film of hexagonal Zr(10-11) on hexagonal GaS(0001) by ML-r²SCAN+rVV10 with HSE06 band edges (remark: this method failed a lab check) -> electron Schottky barrier 1.39 eV
glassy Si–Al–Y–O–N (22.4 at.% Si, 8.4 at.% Al, 7.2 at.% Y, 49.6 at.% O and 12.4 at.% N) by ML-r²SCAN+rVV10 (remark: a learned potential made the glass) -> density (d) 3.25 g/cm³
amorphous Hf38Zr25Ta21Al16 oxide by ML-r2SCAN meta-GGA (remark: a learned potential made the glass) -> ε_s 18.6
AlNaO8Ti3 (Cm, No. 8), Na self-interstitial by ML-HSE06 hybrid DFT (remark: further charges may be stable) -> trap level E_t − E_v (0/+1) 3.99 eV
cubic GaAs(111)B/tetragonal SnO(001) by ML-r²SCAN+rVV10 (remark: this method failed a lab check) -> work of separation per unit area 0.49 J/m2
B3InO9Sr3 (R-3, No. 148), (11-20) face, from the bulk band edges by ML-r2SCAN meta-GGA -> VBM depth below vacuum 4.39 eV
Zn2As2O7 (zinc pyroarsenate) (C2/c, No. 15), Mo-for-As substitution, in the growth that favours it most by ML-r²SCAN with HSE06 band edges (remark: further charges may be stable) -> defect formation energy with E_F halfway between the VBM and CBM -0.20 eV
IrMg2Sc3 (Cmmm, No. 65) by ML-r2SCAN meta-GGA -> formation enthalpy -0.43 eV atom⁻¹
cubic antiperovskite Sr3BiN(110)/orthorhombic BaAu2P4(001) by ML-r²SCAN+rVV10 (remark: this method failed a lab check) -> work of separation per unit area 1.28 J/m2
H8LaN4Rb (C2/c, No. 15) by ML-HSE06 hybrid DFT -> estimated band gap 3.95 eV
C7F18O12Se3 (Cmm2, No. 35) by ML-r²SCAN+rVV10 -> K_0 11.6 GPa
amorphous Ge22Sb28Se32Te18 by an ML model of a learned potential -> mass per unit volume 5.28 g/cm³
AgCrNpO6 (P-31c, No. 163), (11-21) face by ML-r2SCAN meta-GGA -> work function 6.12 eV
BiNb2O7 (Pc), neutral Nb vacancy, Nb-rich by ML-r2SCAN meta-GGA -> formation enthalpy 12.79 eV
AsCsMgO4 (R-3, No. 148), (0001) face, from the bulk band edges by ML-HSE06 hybrid DFT -> VBM depth below vacuum 5.71 eV
Ba0.5Sr0.5ZrO3/Sr0.5Pb0.5SnO3 on NdScO3(001) by an ML model of a dielectric-dependent hybrid with spin–orbit coupling (remark: this method failed a lab check) -> barrier height for holes going from the first layer to the second layer -0.93 eV
Au3HfO12PoTa3 (P21/c, No. 14), (11-3) face, from the bulk band edges by ML-r2SCAN meta-GGA -> VBM depth below vacuum 5.69 eV
CdP2Zn2 (P42/nmc, No. 137) by ML-r²SCAN+rVV10 -> formation enthalpy -0.20 eV atom⁻¹
In0.1875Ga0.8125As0.0625Sb0.9375/In0.4375Al0.25Ga0.3125As0.4375Sb0.5625 heterojunction on InAs(001) by ML-HSE06 with spin–orbit coupling (remark: this method failed a lab check) -> barrier height for electrons going from the first layer to the second layer -0.09 eV
YAg2Al10 (Fmmm) by ML-r2SCAN meta-GGA -> plasma frequency ω_p 5.85 eV
C10H18N4O2 (P21212, No. 18) by ML-HSE06 with spin-orbit coupling where it matters, over all directions -> conduction-band effective mass 4.2 mₑ
Al2Ti3 (P42/mnm, No. 136) by ML-r2SCAN meta-GGA (remark: without LO-TO splitting) -> highest phonon wavenumber at q = 0 (without LO–TO splitting) 409 1/cm
Ag2Mo3O12Zr (P321, No. 150) by ML-DD-r²SCANH with spin-orbit coupling -> estimated band gap 4.63 eV
P4Se8Si (F-43m, No. 216), H in an interstitial position, in the growth that favours it most by ML-r²SCAN+rVV10 with HSE06 band edges (remark: further charges may be stable) -> defect formation energy with E_F halfway between the VBM and CBM 1.15 eV